Estimated by a model fitted to DFT

We ran estimated r2SCAN+rVV10 on a face-centered cubic Pd(111)/cubic BaS(100) junction (remark: this method failed a lab check: work of separation) and found that its separation work is 1.39 J m-2.
When an orthorhombic ZrGe2(010)/hexagonal GaN(11-20) junction is calculated with estimated r2SCAN+rVV10 (remark: this method failed a lab check: work of separation), the separation work is 2.81 J m-2.
We ran estimated r2SCAN+rVV10 on I-42m Cu2ZnGeS4(001) on P21/c La2Si2O7(011) and found that its separation work is 0.89 J m-2.
When I41/amd Mo2N(001) on Cmce Bi2TeO6(010) is calculated with estimated r2SCAN+rVV10 (remark: this method failed a lab check: work of separation), the separation work is 2.58 J m-2.